Estimates for ideal, clean interfaces

We ran ML-estimated r²SCAN+rVV10 on ScPt(110) on SrPd2(111) and found that its work of separation (WoS) is 2.22 J/m^2.
We ran ML-estimated r²SCAN+rVV10 on Cu2WS4(001) on SrMnO3(100) and found that its work of separation (WoS) is 0.68 J/m^2.
We ran ML-estimated r²SCAN+rVV10 on ThGe(100) on PtGeSe(010) (remark: this method failed a lab check: work of separation) and found that its work of separation (WoS) is 1.4 J/m^2.
We ran ML-estimated r²SCAN+rVV10 on GdNbO4(010) on HfSiO4(110) and found that its work of separation (WoS) is 1.11 J/m^2.
We ran ML-estimated r²SCAN+rVV10 on Ta2C(01-11) on LaMg(110) and found that its work of separation (WoS) is 2.57 J/m^2.
We ran ML-estimated r²SCAN+rVV10 on YPt2(111) on TaIr3(111) and found that its work of separation (WoS) is 4.29 J/m^2.
We ran ML-estimated r²SCAN+rVV10 on P-6m2 NbN(10-12) on Cmcm CaTi2O4(001) and found that its work of separation (WoS) is 2.36 J/m^2.
We ran ML-estimated r²SCAN+rVV10 on AlB2(0001) on SrMg2N2(0001) (remark: this method failed a lab check: work of separation) and found that its work of separation (WoS) is 1.34 J/m^2.
When Pm-3m NdCd(111) on Fm-3m AcH2(111) is calculated with ML-estimated r²SCAN+rVV10, the work of separation (WoS) is 1.45 J/m^2.
When P63/mmc Cd(0001) on R-3m CsICl2(01-12) is calculated with ML-estimated r²SCAN+rVV10 (remark: this method failed a lab check: work of separation), the work of separation (WoS) is 0.27 J/m^2.
When CuAl(001) on orthorhombic BaTiO3(100) is calculated with ML-estimated r²SCAN+rVV10 (remark: this method failed a lab check: work of separation), the work of separation (WoS) is 2.33 J/m^2.
When Ni3P(101) on rhombohedral Ga2O3(0001) is calculated with ML-estimated r²SCAN+rVV10 (remark: this method failed a lab check: work of separation), the work of separation (WoS) is 1.37 J/m^2.
When the interface between La(001) and N-terminated ε-TaN-type TaN(11−21) is calculated with ML-estimated r²SCAN+rVV10 (remark: this method has passed no lab check, and failed one on pairs that react), the interfacial cleavage energy is 3.14 J/m^2.
We ran ML-estimated r²SCAN+rVV10 on TiO2(101) (I4_1/amd) on Cu2GeS3(010) and found that its work of separation (WoS) is 0.96 J/m^2.
We ran ML-estimated r²SCAN+rVV10 on Fm-3m CaTe(100) on R-3m Ca2AsI(10-14) and found that its work of separation (WoS) is 0.92 J/m^2.
When P6/mmm LaGa2(10-11) on Im-3m Li(110) is calculated with ML-estimated r²SCAN+rVV10, the work of separation (WoS) is 1.5 J/m^2.
We ran ML-estimated r²SCAN+rVV10 on ScGe2(010) on Nb3Pt(111) and found that its work of separation (WoS) is 3.83 J/m^2.
We ran ML-estimated r²SCAN+rVV10 on P63/mmc Mo2GaC(0001) on Pmmn Cu3Sn(100) and found that its work of separation (WoS) is 3.79 J/m^2.
When OsSb2(010) on CaI2(0001) is calculated with ML-estimated r²SCAN+rVV10, the work of separation (WoS) is 0.2 J/m^2.
When NbO(100) on rhombohedral CuAlO2(01-12) is calculated with ML-estimated r²SCAN+rVV10 (remark: this method failed a lab check: work of separation), the work of separation (WoS) is 2.06 J/m^2.
When the interface between TiAl(101) and NiSi(111) is calculated with ML-estimated r²SCAN+rVV10 (remark: this method has passed no lab check, and failed one on pairs that react), the interfacial cleavage energy is 3.42 J/m^2.
When I4/mmm XeF2(101) on P42/mnm MgF2(101) is calculated with ML-estimated r²SCAN+rVV10, the work of separation (WoS) is 0.53 J/m^2.
When WSi2(110) on Au(111) is calculated with ML-estimated r²SCAN+rVV10, the work of separation (WoS) is 2.54 J/m^2.
We ran ML-estimated r²SCAN+rVV10 on Sn(100) on As2Se3(010) (remark: this method failed a lab check: work of separation) and found that its work of separation (WoS) is 0.41 J/m^2.